Values estimated by a neural network for known or invented materials (not first-principles results).

[ML-DFT (r2SCAN)] In₈Co₄Sn in I4/mmm, No. 139: resistivity times mean free path along worst axis = 25.6 ×10⁻¹⁶ Ω m²
[ML-DFT (r2SCAN)] YNiAs2 in I4/mmm: states at the Fermi level = 0.534 per eV per atom
[ML-r2SCAN+U+rVV10 shifted to the HSE06 gap] FeICl in Cmc2₁, No. 36: onset of direct absorption at 10 per μm = 3.73 eV
[ML-DFT (r2SCAN)] Zn₂BiSc in Cmcm, No. 63: sunlight absorbed by an opaque piece = 39.7 %
[ML-r2SCAN+U] CoCdTaNa₃O₆ in C2/m, No. 12: elastic constant (C12) = 78 GPa
[ML-DFT (r2SCAN)] RhNi₈Co₂Al₁₂Ti₂ in Cmm2, No. 35: plasmonic quality −ε1/ε2 at 633 nm = 0.10
[ML-DFT (r2SCAN)] TaLaAs in P6̄2m, No. 189: colour CIELAB (L*) = 75.2
[ML-r2SCAN+rVV10 shifted to the HSE06 gap] Al₃LaTe₆ in P6₄22, No. 181: onset of direct absorption at 10 per μm = 2.77 eV